According to ML-r²SCAN, an amorphous SiO2/HfO2 gate stack with 50% Ce–50% U oxide dipole layer (remark: a learned potential made the glass; this method failed a lab check; the HfO2 is largely crystalline) has a ΔVT of -0.39 V.
According to ML-r²SCAN, the (0001) face of Cu8MgSc3 in #156 has a surface energy γ of 1.5 J/m².
According to ML-r2SCAN+rVV10 with HSE06 band edges, the W (100)/1L-PbI2 contact (remark: this method failed a lab check) has a φBn of 1.2 eV.
At the ML-r²SCAN level, amorphous 46.5Al2O3–42.5SiO2–11Y2O3 (mol%) (remark: a learned potential made the glass) shows an εs of 8.
According to ML-r²SCAN, amorphous Co61Ni29Hf10 alloy (remark: a learned potential made the glass) has a formation energy of 0.0 eV/atom.
According to ML-r²SCAN, B2VPt5 in Ibam has an incompressibility of 238 GPa.
At the ML-r2SCAN+rVV10 level, BiRb3Sb2Sn in #8 shows a predicted band gap of 0.2 eV.
At the ML-r2SCAN+rVV10 with HSE06 band edges level, Pd(001) on KBr(110) (rock salt structure) shows a φBn of 2.4 eV.
According to ML-r2SCAN+rVV10, Ca3CdNa4Sb4 in #2 has a formation energy per atom of -0.8 eV/atom.
According to ML-r2SCAN+D3, a-Sb14Ge11Se68S7 (remark: a learned potential made the glass) has a formation energy of -0.1 eV/atom.
According to ML-HSE06 with spin–orbit coupling, the In0.625Ga0.375As0.1875P0.8125/In0.625Al0.375As heterojunction, coherently strained to (001)-oriented InAs (remark: this method failed a lab check) has a conduction band offset Ec(In0.625Al0.375As) − Ec(In0.625Ga0.375As0.1875P0.8125) of 0.1 eV.
According to ML-r2SCAN on a learned potential's paths, Ba hopping between interstitial positions in Ba6CuNi in #163 (path: the easiest) has a migration barrier Em of 0.2 eV.
At the ML-r2SCAN+rVV10 level, the (110) surface of AsSn in Pnma shows a surface energy γ of 0.5 J/m².
At the ML-r²SCAN level, Lu5N17Si9 in #111 shows a predicted band gap of 2.8 eV.
According to ML-r²SCAN, Ni2Pt in #63 has a plasma energy of 5.6 eV.
According to ML-r2SCAN+rVV10, Mg(0001) on TiSi(001) (FeB structure) (remark: this method failed a lab check) has a work of separation W_sep of 1.7 J/m².